Predictions of a model fitted to DFT for possibly hypothetical materials (not calculations)

Crystal	Space group	Theory	Remark	Estimated energy gap [eV]
SmCa5Au4	Cmmm	ML-r²SCAN	4f levels left out	0.00